Predictions of a model fitted to DFT for materials that may not exist (not calculations):

compound	space group	system	method	remark	result
In2Te3Se2	Cc	-	ML-r²SCAN	-	E_f -0.40 eV atom⁻¹
YCaInCl6	P-31c	-	ML-r²SCAN+rVV10	-	hole effective mass 0.92 m_0
Ta6B4C5(001)	C2/m	-	an ML model of the study of adsorption in HSE06+D4 (starting from r²SCAN's structures)	-	adsorption energy of hydrogen from HSE06 with the D4 dispersion correction -0.70 eV
VRh3 on c-BN(110)	-	-	ML-r²SCAN	-	interface energy E_int 3.77 J/m²
Rh (001) on top of Sr-terminated orthorhombic perovskite-type SrSnO3 (010)	-	-	ML-r²SCAN+rVV10 with HSE06 band edges	-	Schottky barrier Φ_n 0.63 eV
a-SiO2/a-HfO2 heterostructure with a ternary oxide interlayer of 75 cation% Y and 25 cation% Te	-	-	ML-r²SCAN	a learned potential made the glass; this method failed a lab check; the HfO2 is largely crystalline	gate threshold voltage shift -0.432 V
InH5	P2/m	-	ML-r²SCAN+rVV10	-	predicted E_gap 2.86 eV
Sr8IrTi7O24	I4mm	O migration by the vacancy mechanism, charge: -2, path: the easiest	ML-r²SCAN on a learned potential's paths	-	diffusion barrier 0.85 eV
NbAuRhPt	Pmmm	-	ML-r²SCAN	-	ω_p 4.88 eV
RuP2	Pnnm	Si on P's site	ML-HSE06	further charges may be stable	(−/0) defect level above the top of the valence band 0.22 eV
Al3Sc(111) on ZnO(11−20) (wurtzite structure)	-	-	ML-r²SCAN+rVV10 with HSE06 band edges	-	Schottky barrier Φ_n -0.28 eV
AgCo4InSe8	F-43m	neutral Se vacancy, Se-rich	ML-r²SCAN+rVV10	-	defect formation energy 2.36 eV